Estimates for ideal, clean interfaces

ML-predicted r²SCAN+rVV10 run on Pd2B(010) (Pnnm) on PdSb2(111) (Pa-3) finished: separation work = 2.44 J m-2
ML-predicted r²SCAN+rVV10 run on Im-3m W(110) on Cmcm Nb2B3(010) finished: separation work = 4.83 J m-2